Surrogate-model predictions for known or invented materials

ML-r²SCAN run on SrCa2Zn6Fe9Ge9 (space group P-6m2) finished: unscreened plasma frequency = 1.83 eV
ML-r²SCAN run on Ba4P6N12S (space group I-43m) finished: estimated bandgap = 4.39 eV
ML-r2SCAN+U+rVV10 on a learned potential's paths run on Cs2InAgCl6 (cesium indium silver chloride) (space group Immm), interstitial In diffusion, ion charge: 1, path: the easiest finished: migration energy ΔE_m = 0.62 eV
ML-HSE06 run on TaCoVO(SeO4)2 (space group Pnma) finished: ε_inf = 3.84
ML-r²SCAN run on CaGa10O16 (space group P2/m) finished: shear modulus = 70 GPa
ML-r2SCAN+rVV10 run on Hf3TaV2S12 (hafnium tantalum vanadium sulfide) (space group Pmc2_1), (010)-oriented surface finished: vacuum work function = 6.05 eV
ML-r²SCAN run on Hf2Pd9Rh (space group P4/mmm) finished: shear modulus = 77 GPa
ML-r²SCAN run on Na-Sn-Pt-Pb compound NaSn3Pt3Pb (space group Pn-3m) finished: bulk modulus B = 96 GPa
ML-r2SCAN with HSE06 band edges run on KNaLiP7 (potassium sodium lithium phosphide) (space group P-1), O at the P position, growth conditions giving the lowest defect formation energy (remark: further charges may be stable) finished: E_form (E_F at midgap) = 2.12 eV
ML-HSE06 run on MnNbO4 (manganese niobium oxide) (space group C2/c) finished: estimated bandgap = 2.86 eV
ML-r²SCAN run on Mg-Ni-Ga compound MgNi5Ga8 (space group I-4) finished: unscreened plasma frequency = 3.65 eV
ML-r2SCAN+rVV10 run on La2BiTe (lanthanum bismuth telluride) (space group R-3m), (10-14)-oriented surface finished: vacuum work function = 3.09 eV
ML-r2SCAN+rVV10 run on BiAl3Te6 (bismuth aluminum telluride) (space group C2), temperature: 300 finished: average LTC at 300 K excluding isotope scattering, from r2SCAN Boltzmann transport calculations = 1.30 W/m-K
ML-r2SCAN+rVV10 run on C22H28As2N4O2PtS2 (space group P-1) finished: m_e* = 5.5 m_e
an ML model of a learned potential run on As0.26Te0.28Se0.46 glass finished: ρ_mass = 4.73 g/cm^3
ML-r²SCAN run on Mg3Cu7F20 (magnesium copper fluoride) (space group Amm2), (010)-oriented surface finished: ionization potential (IP) = 7.43 eV
ML-r²SCAN run on Ta0.3Si0.47B0.23 glass (remark: a learned potential made the glass; the modulus is about 15% above a fully relaxed glass's) finished: elastic modulus = 173 GPa
ML-r²SCAN run on TaN on GaN(000-1) finished: interface energy = -1.05 J/m2
ML-r²SCAN run on NbAl3/c-BN(110) Schottky contact finished: interface energy = 3.58 J/m2
ML-r2SCAN+rVV10 run on LiAg5Br8 (space group I-4) finished: enthalpy of formation = -0.54 eV/atom
ML-r2SCAN+rVV10 run on YF3(001) (β-YF3 structure)/Sr(111) interface (remark: this method failed a lab check) finished: W_sep = 0.85 J/m2
ML-r²SCAN run on AgCuMgSbTe4 (space group I-4), (001)-oriented surface finished: OH adsorption energy (r2SCAN) = 0.23 eV
ML-r2SCAN with HSE06 band edges run on LaH2/InAlAs2(001) Schottky contact (remark: this method failed a lab check) finished: electron barrier height = 0.12 eV
ML-r²SCAN run on amorphous SiO2/HfO2 with an oxide layer of 75% Gd and 25% V (remark: a learned potential made the glass; this method failed a lab check; the HfO2 is largely crystalline) finished: threshold-voltage change (ΔV_TH) = -0.342 V